Surrogate-model predictions for possibly hypothetical materials (not simulated directly):

TlScTi$_{2}$O$_{6}$ in #148
functional: ML-PBE0
ion-clamped dielectric constant: 4.14